Estimated by a model fitted to DFT

When orthorhombic CrB (010)/rhombohedral InF3 (11-20) is calculated with surrogate r2SCAN+rVV10 (remark: this method failed a lab check: work of separation), the work of interfacial separation is 1.82 J m-2.
When cubic V3Ge (110)/cubic Ge (110) is calculated with surrogate r2SCAN+rVV10 (remark: this method failed a lab check: work of separation), the work of interfacial separation is 4.21 J m-2.
When γ′-Cu3Al (001)/tetragonal TlInSe2 (110) is calculated with surrogate r2SCAN+rVV10 (remark: this method failed a lab check: work of separation), the work of interfacial separation is 1.27 J m-2.
When fcc Pt (100)/orthorhombic Bi2TeO6 (110) is calculated with surrogate r2SCAN+rVV10 (remark: this method failed a lab check: work of separation), the work of interfacial separation is 1.92 J m-2.
We ran surrogate r2SCAN+rVV10 on tetragonal Mo5Si3 (101)/hexagonal Ru (10-11) and found that its work of interfacial separation is 5.27 J m-2.
When P-6m2 TaN(10-10) on Im-3m W(110) is calculated with surrogate r2SCAN+rVV10, the work of interfacial separation is 3.46 J m-2.
We ran surrogate r2SCAN+rVV10 on rock-salt InTe (111)/tetragonal Hf5Te4 (110) and found that its work of interfacial separation is 0.75 J m-2.
We ran surrogate r2SCAN+rVV10 on tetragonal CuAl2 (211)/bcc Nb (110) and found that its work of interfacial separation is 3.73 J m-2.